Surrogate-model predictions

Task: estimate the estimated r²SCAN+rVV10 result for a film of α-Ga (111) on orthorhombic PdF4 (110) (remark: this method failed a lab check: work of separation).
Answer: W_sep 4.22 J/m2

Q: What does estimated r²SCAN+rVV10 give for Cu3Au (111) bonded to Y2Si2O7 (111) (remark: this method failed a lab check: a work of adhesion's change between two substrates)?
A: The W_sep is 0.81 J/m2.

Q: What does estimated r²SCAN+rVV10 give for a film of cubic ZnS (100) on tetragonal ZnGa2Se4 (100)?
A: The W_sep is 1.04 J/m2.

Q: What does estimated r²SCAN+rVV10 give for Al (001) bonded to TiB (101) (remark: this method has passed no lab check, and failed one on pairs that react)?
A: The W_sep is 3.31 J/m2.

Q: What does estimated r²SCAN+rVV10 give for a film of tetragonal TaO2 (100) on orthorhombic ScAlO3 (110) (remark: this method failed a lab check: work of separation)?
A: The W_sep is 1.77 J/m2.

Task: estimate the estimated r²SCAN+rVV10 result for a film of α-ZnAl2S4 (100) on tetragonal AgYTe2 (001).
Answer: W_sep 1.02 J/m2

Task: estimate the estimated r²SCAN+rVV10 result for a film of WC-type MoP (10-11) on orthorhombic BaCO3 (001) (remark: this method failed a lab check: work of separation).
Answer: W_sep 0.56 J/m2

Q: What does estimated r²SCAN+rVV10 give for a film of tetragonal CrO2 (110) on hexagonal Mo2GaC (10-12)?
A: The W_sep is 2.42 J/m2.

Task: estimate the estimated r²SCAN+rVV10 result for P63/mmc Dy(10-10) on P4/mmm NbIr(110).
Answer: W_sep 3.58 J/m2

Task: estimate the estimated r²SCAN+rVV10 result for a film of rhombohedral Pd20Te7 (11-20) on tetragonal Ta5Si3 (211).
Answer: W_sep 3.82 J/m2

Task: estimate the estimated r²SCAN+rVV10 result for a film of hexagonal YGa2 (0001) on orthorhombic SrV2O6 (100) (remark: this method failed a lab check: work of separation).
Answer: W_sep 2.15 J/m2

Task: estimate the estimated r²SCAN+rVV10 result for a film of orthorhombic Ir2Si (100) on cubic BeS (110) (remark: this method failed a lab check: work of separation).
Answer: W_sep 1.35 J/m2

Q: What does estimated r²SCAN+rVV10 give for Cr (110) bonded to LiTaO3 (11−20) (remark: this method failed a lab check: a work of adhesion's change between two substrates)?
A: The W_sep is 2.08 J/m2.

Q: What does estimated r²SCAN+rVV10 give for a film of hexagonal Zr5Al3C (0001) on face-centered cubic Ni (111)?
A: The W_sep is 4.03 J/m2.

Q: What does estimated r²SCAN+rVV10 give for a film of cubic TiN (100) on monoclinic Sr2B2O5 (001) (remark: this method failed a lab check: work of separation)?
A: The W_sep is 0.81 J/m2.

Task: estimate the estimated r²SCAN+rVV10 result for Fm-3m Pt(110) on I4/mmm NbPd3(112).
Answer: W_sep 4.37 J/m2

Q: What does estimated r²SCAN+rVV10 give for Pnma YAlO3(110) on R-3c CaCO3(0001)?
A: The W_sep is 1.75 J/m2.

Q: What does estimated r²SCAN+rVV10 give for a film of kagome CoSn (10-10) on orthorhombic MgB4 (001) (remark: this method failed a lab check: work of separation)?
A: The W_sep is 3.23 J/m2.

Task: estimate the estimated r²SCAN+rVV10 result for a film of cubic NaF (100) on orthorhombic PbBr2 (100).
Answer: W_sep 0.15 J/m2

Task: estimate the estimated r²SCAN+rVV10 result for Fm-3m NiSi2(111) on Pnnm CuSe2(010).
Answer: W_sep 1.05 J/m2

Q: What does estimated r²SCAN+rVV10 give for Fm-3m Co2FeAl(100) on Pm-3m PbTiO3(110) (remark: this method failed a lab check: work of separation)?
A: The W_sep is 1.96 J/m2.

Task: estimate the estimated r²SCAN+rVV10 result for a film of cubic Ir (100) on rock-salt InTe (100).
Answer: W_sep 2.68 J/m2

Q: What does estimated r²SCAN+rVV10 give for Ca (001) bonded to α-cristobalite-structured SiO2 (111) (remark: this method failed a lab check: a work of adhesion's change between two substrates)?
A: The W_sep is 1.46 J/m2.

Task: estimate the estimated r²SCAN+rVV10 result for a film of tetragonal YSi2 (001) on rhombohedral LaCuO2 (01-12) (remark: this method failed a lab check: work of separation).
Answer: W_sep 1.18 J/m2